Properties predicted by machine learning (not calculations).

Calculations on In0.6875Ga0.3125P/InAs, pseudomorphic on Al0.6875Ga0.3125As(001) with ML-HSE06 + spin-orbit coupling (remark: this method failed a lab check) yield a valence band step from InAs to In0.6875Ga0.3125P of -0.7 eV.

Calculations on amorphous Si73Sr27 oxynitride with 35% N with ML-r²SCAN (remark: a learned potential made the glass) yield a per-atom formation energy of -2.3 eV per atom.

With ML-r²SCAN, we obtain for monoclinic yttrium beryllium boride (YBe2B13) in C2/m an electron-phonon resistivity at 300 K of 18 μΩ cm.

Calculations on a largely disordered NiZr/Al2O3 stack, interfacial oxygen 7 nm⁻² with ML-r²SCAN (remark: a learned potential made the glass; this method failed a lab check) yield an eWF of 3.7 eV.

With ML-r²SCAN, we obtain for cubic intermetallic YRu2 (111) in Fd-3m an E_surf of 1.9 J m-2.

With ML-r²SCAN, we obtain for tetragonal SrLaB8W8 (211) in P42/n an E_surf of 2.1 J m-2.

With ML-r2SCAN with HSE06 band edges, we obtain for V4As3/BP (001) (remark: this method failed a lab check) an n-type Schottky barrier height of 1.1 eV.

Calculations on S vacancy in Mn3CdS4 in P-43m (in the growth that favours it most) with ML-r2SCAN+rVV10 with HSE06 band edges (remark: further charges may be stable) yield a midgap formation energy of 2.1 eV.

Calculations on CuGaSe2 (110)/SiGe (110) with ML-r2SCAN+rVV10 (remark: this method failed a lab check) yield an interface separation energy of 1.9 J m-2.

With ML-r2SCAN+rVV10, quasi-harmonic to first order, we obtain for cubic SrZnGeTeSe2 in F-43m a r2SCAN-calculated average linear thermal expansivity at T = 300 K of 15 10⁻⁶/K.

Calculations on triclinic copper zirconium oxide (CuZrO3) in P-1 with ML-r²SCAN yield a lattice contribution to the thermal conductivity at 300 K (directional average, single isotope per element, r2SCAN + BTE) of 8 W m-1 K-1.

With an ML model of a dielectric-dependent hybrid + spin-orbit coupling, we obtain for La0.5Y0.5InO3/PbSnO3, pseudomorphic on KTa0.25Nb0.75O3(001) (remark: this method failed a lab check) a conduction band step from La0.5Y0.5InO3 to PbSnO3 of -1.3 eV.

Calculations on a substitutional Mo impurity at the vanadium site in monoclinic strontium silver vanadium oxide (SrAgVO4) in P21/m (in the growth that favours it most) with ML-r2SCAN with HSE06 band edges (remark: further charges may be stable) yield a midgap formation energy of 0.5 eV.

With ML-r²SCAN, we obtain for tetragonal intermetallic In2Mn3Cu in I4/mmm a formation enthalpy of 0.0 eV per atom.

With ML-r2SCAN+rVV10 with HSE06 band edges, we obtain for Fm-3m Cu(111) on Pmn21 Cu2MgSiSe4(010) (remark: this method failed a lab check) an n-type Schottky barrier height of 0.9 eV.

With ML-r²SCAN, we obtain for tetragonal intermetallic RaAu9Al4 in I4/mcm a bulk modulus K of 110 GPa.